Learned estimates of DFT results for known or invented materials.

## Cr4Fe2PbSe5S6 [P-1], Fe and Cr on each other's sites, charge: 0
ML-r2SCAN results
site-exchange energy for two neighboring atoms: 0.4 eV

## ordered K0.75Rb0.25ZnAsS3 [P-1, no. 2], K–Zn antisite pair, charge: 0
ML-r2SCAN results
site-exchange energy for two neighboring atoms: 1.9 eV

## Zn3BaSe4 [I-42m, no. 121], Ba–Zn antisite pair, charge: 0
ML-r2SCAN results
site-exchange energy for two neighboring atoms: 2.6 eV

## Cu3(TaO4)2 [P-1, no. 2], Ta–Cu antisite pair, charge: 0
ML-r2SCAN results
site-exchange energy for two neighboring atoms: 2.1 eV

## Y3Co8Pd16Se11 [I4/mmm, no. 139], Co–Pd antisite pair, charge: 0
ML-r2SCAN results
site-exchange energy for two neighboring atoms: 0.4 eV

## MgAgZnAl2 [I4mm], Mg and Al on each other's sites, charge: 0
ML-r2SCAN results
site-exchange energy for two neighboring atoms: 0.3 eV

## LaPdP [P63/mmc], La and Pd on each other's sites, charge: 0
ML-r2SCAN results
site-exchange energy for two neighboring atoms: 5.6 eV

## C12H11N2O8V [P21/m, no. 11], N–C antisite pair, charge: 0
ML-r2SCAN results
site-exchange energy for two neighboring atoms: 0.5 eV

## RuWSi [Pnma], W and Ru on each other's sites, charge: 0
ML-r2SCAN results
site-exchange energy for two neighboring atoms: 0.7 eV

## AgAl [P21/m, no. 11], Al–Ag antisite pair, charge: 0
ML-r2SCAN results
site-exchange energy for two neighboring atoms: 0.5 eV

## HfWSeIr [F-43m, no. 216], Hf–W antisite pair, charge: 0
ML-r2SCAN results
site-exchange energy for two neighboring atoms: -0.3 eV

## Zr2CuGe4 [Cmcm, no. 63], Cu–Ge antisite pair, charge: 0
ML-r2SCAN results
site-exchange energy for two neighboring atoms: 1.0 eV

## BaSrAg2Pd4Au [R3m, no. 160], Sr–Pd antisite pair, charge: 0
ML-r2SCAN results
site-exchange energy for two neighboring atoms: 2.1 eV

## Rh2Al2Bi [C2/m, no. 12], Al–Rh antisite pair, charge: 0
ML-r2SCAN+rVV10 results
site-exchange energy for two neighboring atoms: 2.0 eV

## Ba2Ge2Bi [Fmmm, no. 69], Ge–Ba antisite pair, charge: 0
ML-r2SCAN results
site-exchange energy for two neighboring atoms: 3.4 eV

## Ca6GeO8 [Fm-3m, no. 225], Ca–Ge antisite pair, charge: 0
ML-r2SCAN results
site-exchange energy for two neighboring atoms: 2.2 eV